ML estimates for real and hypothetical materials (not simulated directly):

According to ML-PBE0, Cr on Hf's site in HfO2 (space group Pca21) (remark: further charges may be stable) has a charge-state transition level (-1/0) referenced to the VBM of 1.69 eV.
At the ML-DD-RSH-CAM level, a N vacancy defect (VN) in monoclinic Be2N3Nb (space group C2/c, monoclinic) (remark: further charges may be stable) shows a charge-state transition level (-1/0) referenced to the VBM of 2.70 eV.
According to ML-HSE06, Li replacing Ca (LiCa) in orthorhombic CaS4Y2 (space group Pnma, orthorhombic) (remark: further charges may be stable) has a charge-state transition level (-1/0) referenced to the VBM of 0.16 eV.
According to ML-r2SCAN with HSE06 band edges, N replacing O (N_O) in rhombohedral Mg3O8V2 (space group R-3m, rhombohedral) (remark: further charges may be stable) has a charge-state transition level (-1/0) referenced to the VBM of 2.58 eV.
According to ML-r2SCAN with HSE06 band edges, N replacing O (NO) in monoclinic Ba2GeO4 (space group P21/c, monoclinic) (remark: further charges may be stable) has a charge-state transition level (-1/0) referenced to the VBM of 2.70 eV.
According to ML-HSE06, N on O's site in Bi6TeO12 (space group R-3) (remark: further charges may be stable) has a charge-state transition level (-1/0) referenced to the VBM of 1.21 eV.
At the ML-DD-RSH-CAM level, Se on the Ga site (SeGa) in orthorhombic Ga2S2Se (space group P212121, orthorhombic) (remark: further charges may be stable) shows a charge-state transition level (-1/0) referenced to the VBM of 1.48 eV.
According to ML-r2SCAN with HSE06 band edges, N replacing O (NO) in rhombohedral AlGaO3 (space group R32, rhombohedral) (remark: further charges may be stable) has a charge-state transition level (-1/0) referenced to the VBM of 2.61 eV.